Estimated by a model fitted to DFT

crystal & space group & system & theory & remark & result \\
\hline
romarchite (tin monoxide) & - & C_O-Si_O & surrogate HSE06 & - & pair binding energy (neutral pair from neutral constituents, energy cost of separating the pair) 1.2 eV \\
monoclinic hafnium oxide & P21/c, no. 14 & K_Hf-Ti_Hf & ML-HSE06 & - & pair binding energy (K_Hf^{•} + Ti_Hf^{×} -> (K_Hf–Ti_Hf)^{•}, energy cost of separating the pair) 0.88 eV \\
CuAu-I ordered InGaAs2 & - & Al_In-I_As, modeled as an ordered alloy & ML-HSE06 & - & pair binding energy (neutral pair from neutral constituents, energy cost of separating the pair) -0.08 eV \\
lanthanum oxide (La2O3) & P-3m1, no. 164 & Cl_i migration, hexagonal, 1+ charge state & ML-HSE06 & - & migration barrier 1.21 eV \\
α-alumina & R-3c, no. 167 & Hf_Al-Ta_Al & ML-estimated HSE06 & shallow levels aren't counted & (+1/+2) level relative to the valence band maximum 4.81 eV \\
wurtzite aluminum nitride & - & Na_Al-O_N & estimated HSE06 & - & pair binding energy (neutral pair from neutral constituents, energy cost of separating the pair) 5.87 eV \\
bixbyite indium oxide & - & Ga_In-Li_In & ML-HSE06 & shallow levels aren't counted & (0/+1) level relative to the valence band maximum 0.72 eV \\
silicon-I & - & P_Si-Cu_i & ML-HSE06 & shallow levels aren't counted & (0/+1) level relative to the valence band maximum 0.74 eV \\
2H-molybdenum disulfide & - & Be_Mo-Nb_Mo & surrogate HSE06 & shallow levels aren't counted & (-3/-2) level relative to the valence band maximum 1.12 eV \\
monoclinic ZrO2 & P21/c & Y on Zr's site next to a vacancy of Zr & surrogate HSE06 & shallow levels aren't counted & (-5/-3) level relative to the valence band maximum 2.29 eV \\
beta-Si3N4 & P63/m & Al on Si's site next to interstitial O & ML-HSE06 & shallow levels aren't counted & (0/+1) level relative to the valence band maximum 0.15 eV \\
anatase titanium dioxide & I41/amd, no. 141 & Ga_Ti-Zr_Ti & ML-predicted HSE06 & - & pair binding energy (Fermi energy at mid-gap, energy cost of separating the pair) -0.01 eV \\
c-boron arsenide & - & La_B-La_B & ML-predicted HSE06 & - & pair binding energy (La_B^{×} + La_B^{×} -> (La_B–La_B)^{×}, energy cost of separating the pair) -0.1 eV \\
zinc-blende gallium arsenide & - & As_Ga-V_As & ML-HSE06 & shallow levels aren't counted & (0/+1) level relative to the valence band maximum 0.9 eV \\
wurtzite gallium nitride & - & As_N-Zr_Ga & surrogate HSE06 & - & pair binding energy (Fermi energy at mid-gap, energy cost of separating the pair) -0.14 eV \\
diamond-cubic germanium & - & N_Ge-Mn_i & ML-estimated HSE06 & - & pair binding energy (Fermi energy at mid-gap, energy cost of separating the pair) 1.83 eV \\
α-quartz silica & - & Ca_Si-Cu_i & ML-HSE06 & - & pair binding energy (neutral pair from neutral constituents, energy cost of separating the pair) 6.89 eV \\
monoclinic gallium oxide & - & B_Ga-V_O & ML-estimated HSE06 & - & pair binding energy (B_Ga^{×} + V_O^{×} -> (B_Ga–V_O)^{×}, energy cost of separating the pair) 0.08 eV \\
C & Fd-3m & B on C's site next to interstitial O & ML-HSE06 & - & pair binding energy (B_C′ + O_i^{×} -> (B_C–O_i)′, energy cost of separating the pair) 0.28 eV \\
IGZO (InGaZnO4) & P2/m, no. 10 & B_i migration, ordered crystalline, 1- charge state & ML-r²SCAN & - & migration barrier 1.61 eV \\
quartz-type germanium dioxide & - & Ga_Ge-Lu_Ge & ML-HSE06 & - & pair binding energy (neutral pair from neutral constituents, energy cost of separating the pair) 1.16 eV \\
4H-silicon carbide & - & Cl_C-Li_i & surrogate HSE06 & shallow levels aren't counted & (-1/0) level's depth below the conduction band minimum 0.03 eV \\
antiferrodistortive strontium titanate & - & C_O-Mg_Ti & ML-HSE06 & shallow levels aren't counted & (-2/+2) level's depth below the conduction band minimum 0.58 eV \\
HfZrO4 & Pc & In on Zr's site next to Lu on Hf's site, an ordered alloy & ML-predicted HSE06 & shallow levels aren't counted & (-2/0) level relative to the valence band maximum 1.09 eV \\